compound; functional; work of adhesion W_adh for rigid separation [J/m^2]
monolayer TiS3 on TaN(110); ML-r²SCAN+rVV10; 4.9
IrO2(110)/1L arsenene; ML-r²SCAN+rVV10; 2.1
Pt(110)/1L SnSe2; ML-r²SCAN+rVV10; 2.6
IrTe2/1L α-In2Se3 (octahedral In down); ML-r²SCAN+rVV10; 0.3
Sb(0001)/1L PtSe2; ML-r²SCAN+rVV10; 0.3
Sn(100)/1L WSi2N4; ML-r²SCAN+rVV10; 0.3
TaC(100)/1L MoSi2N4; ML-r²SCAN+rVV10; 0.5
Os(0001)/1L α-In2Se3 (octahedral In down); ML-r²SCAN+rVV10; 2.5
Ir(111)/1L PtS2; ML-r²SCAN+rVV10; 1.8
monolayer BiOBr on MoSi2(110); ML-r²SCAN+rVV10; 0.5
NiTe2/1L h-BN; ML-r²SCAN+rVV10; 0.3
Mg(0001)/1L MoS2; ML-r²SCAN+rVV10; 0.6
monolayer MoSSe (S side down) on MoSi2(110); ML-r²SCAN+rVV10; 1.0
monolayer α-In2Se3 (tetrahedral In down) on Rh(100); ML-r²SCAN+rVV10; 3.2
ZrC(100)/1L ZrSe3; ML-r²SCAN+rVV10; 1.0
Ca2N/1L HfSe2; ML-r²SCAN+rVV10; 1.8
Td-WTe2/1L ZrS2; ML-r²SCAN+rVV10; 0.3
Ta2Se/1L WS2; ML-r²SCAN+rVV10; 0.3
Cd(10-10)/1L BiOI; ML-r²SCAN+rVV10; 0.3
Re(0001)/1L SnS; ML-r²SCAN+rVV10; 2.7
monolayer α-In2Se3 (octahedral In down) on Mo(111); ML-r²SCAN+rVV10; 4.3
AuIn2(111)/1L Sb2Te3; ML-r²SCAN+rVV10; 0.5
Pd(111)/1L Bi2Te3; ML-r²SCAN+rVV10; 1.9